Predictions of a model fitted to DFT for possibly hypothetical materials:

compound; symmetry; functional; hole mass [m_e]
As2O4Sr; P42/mbc; ML-DFT-r2SCAN; 2.68